ML-r²SCAN+rVV10 with HSE06 band edges predicts that Cu₃Au(111)/β-YF3-structured YF₃(111) has a Schottky barrier height for electrons of 4.40 eV.
ML-r²SCAN+rVV10 with HSE06 band edges gives Rh(001)/Al₂O₃(011̄2) (corundum type) a Schottky barrier height for electrons of 4.49 eV.
ML-r²SCAN+rVV10 with HSE06 band edges gives Sb(0001)/ZrO₂(110) (polar orthorhombic hafnia type) a Schottky barrier height for electrons of 2.85 eV.
ML-r²SCAN+rVV10 with HSE06 band edges gives Pt(001)/wolframite-structured ZnWO₄(010) a Schottky barrier height for electrons of 1.19 eV.
ML-r²SCAN+rVV10 with HSE06 band edges predicts that Ni(001)/bismite-structured Bi₂O₃(010) has a Schottky barrier height for electrons of 1.26 eV.
ML-r²SCAN+rVV10 with HSE06 band edges predicts that Rh(111)/rutile-structured MgF₂(100) has a Schottky barrier height for electrons of 3.15 eV.
ML-r²SCAN+rVV10 with HSE06 band edges gives Ir(111)/X1 oxyorthosilicate-structured La₂SiO₅(1̄01) a Schottky barrier height for electrons of 3.49 eV.
ML-r²SCAN+rVV10 with HSE06 band edges gives Ta(110)/rutile-structured ZnF₂(110) a Schottky barrier height for electrons of 1.39 eV.